Wherever a method is named below, the value is a machine-learned estimate of what it would give, not a calculation or measurement. Some random noise has been added.

Turning to an overlayer of TiAl(101) on Ti-ended Ti2SnC(0001) (211 MAX structure) with S at an areal density of 5.8 nm^-2 at the buried interface (remark: this method has passed no lab check, and failed one on pairs that react), the estimated r2SCAN+rVV10 relaxed work of separation (impurity left on the energetically preferred surface) amounts to 1.89 J/m².
Q: What is the estimated r2SCAN relaxed work of separation for CuPd(110) bonded to VN(001) (rock salt structure) with 1.3e15 atoms/cm² of O in between (remark: not checked against measurements)? A: about 0.3 J/m2.
In the estimated r2SCAN+rVV10 description of wurtzite-type ZnO(10-10) covered first with 6.0 atoms of O per square nanometre and then with Pd(001) (remark: this method failed a lab check: a work of adhesion's change between two substrates), the relaxed interfacial work of separation is about 1.2 J/m².
Going by estimated r2SCAN, the interfacial work of separation for a layer of Pd(111) on a substrate of PdCoO2(01-12) (delafossite structure) with 5.8e14 atoms/cm² of B sandwiched between them (remark: not checked against measurements) should be 1.98 J/m².
As for the Nb(110)/La2O3(0001) (A-type sesquioxide structure) boundary decorated with Al at a dose of 2.1e14 cm^-2 (remark: this method failed a lab check: a work of adhesion's change between two substrates), the relaxed work of separation (cost per unit area of detaching the film, with the impurity on the more favourable face) with estimated r2SCAN+rVV10 comes out at 1.78 J/m2.
Note that the estimated r2SCAN+rVV10 work of separation (relaxed separated slabs minus the joined interface, per unit area, with the impurity on its preferred side) for the Cu3Au(111)/MgO(001) (rock salt structure) interface with 11.4 atoms/nm² of Cl (remark: this method failed a lab check: a work of adhesion's change between two substrates) is 0.70 J/m².
Note on the Pb(111)/V-ended 211 MAX-type V2AlC(0001) interface with 11.8 atoms of B per square nanometre (remark: not checked against measurements): relaxed work of adhesion with estimated r2SCAN is 1.1 J/m2.
For a system consisting of an overlayer of Ti(0001) on Ti-ended Ti5Si3(10-11) (Mn5Si3 structure) with 8.2e14 atoms/cm² of H at the buried interface (remark: this method has passed no lab check, and failed one on pairs that react), the estimated r2SCAN+rVV10 work of separation is about 3.5 J/m2.
The estimated r2SCAN+rVV10 result for the relaxed separation energy per unit area of a layer of Os(0001) on a substrate of CaF2(111) (fluorite structure) with H at an areal density of 4.5 nm^-2 sandwiched between them (remark: this method failed a lab check: a work of adhesion's change between two substrates) is 0.31 J/m2.
Based on estimated r2SCAN+rVV10, the relaxed separation work (lower of the values for leaving the impurity on the film or on the substrate) for the Pt(001)/La2SiO5(100) (X1 oxyorthosilicate structure) boundary decorated with S at an areal density of 3.8 nm^-2 (remark: this method failed a lab check: a work of adhesion's change between two substrates) is estimated at 0.8 J/m².
For a layer of Mo(110) on a substrate of KCl(001) (rock salt structure) with 1.2e15 atoms/cm² of Al sandwiched between them (remark: this method failed a lab check: a work of adhesion's change between two substrates), the work of separation at the estimated r2SCAN+rVV10 level of theory is about 0.6 J/m2.
If estimated r2SCAN is used for Sn(100) in contact with ZrN(110) (rock salt structure) across an interface containing a sheet density of 7.3e14 Cl atoms per cm² (remark: not checked against measurements), the resulting work of separation after relaxation is about 0.1 J/m2.
What does estimated r2SCAN+rVV10 give for the relaxed work of separation (cost per unit area of detaching the film, with the impurity on the more favourable face) of W(110) bonded to HfO2(001) (baddeleyite structure) with a sheet density of 8.2e14 N atoms per cm² in between (remark: this method failed a lab check: a work of adhesion's change between two substrates)? 1.9 J/m2.
In this work, the work of separation after relaxation for N-ended TaN(11-21) (ε-TaN structure) coated with NiAl(110), with S at a coverage of 0.17 ML at the boundary (remark: not checked against measurements) at the estimated r2SCAN level is 0.9 J/m².
According to estimated r2SCAN, the work of separation (relaxed, with the impurity staying on whichever surface gives the lower energy) for the Al3Sc(111)/α-cristobalite-type SiO2(001) interface after the addition of N at an areal density of 9.7 nm^-2 (remark: not checked against measurements) equals about 2.6 J/m².
Here the relaxed separation energy per unit area for a film of Cu3Au(111) on rock salt-type MgO(001) with a sheet density of 2.3e14 C atoms per cm² at the interface (remark: not checked against measurements) is given by estimated r2SCAN as 0.4 J/m2.
Evaluating the separation energy per unit area (after relaxation, impurity kept on the side that minimizes the energy) for an interface holding 1.2e15 atoms/cm² of Al between Ag(111) and tugarinovite-type MoO2(-101) (remark: this method has passed no lab check, and failed one on pairs that react) with estimated r2SCAN+rVV10 gives 2.0 J/m².
